Machine-learning estimates, not calculations

* o-HfO2 (space group Pca21), substitutional C on the Hf site and one Fe atom in place of a host Hf atom side by side: surrogate HSE06 charge-conserving binding energy for C_Hf(+3) + Fe_Hf(+1) → C_Hf–Fe_Hf(+4) 0.09 eV